| Formula | Space group | Theory | Result |
|---|---|---|---|
| PaMg2Li3S6 | No. 12 | ML-r²SCAN | energy offset of the second conduction band from the first 0.11 eV |
| Co3NbRh2 | No. 65 | ML-r²SCAN | plasmonic FOM (−Re ε/Im ε) at 633 nm 0.01 |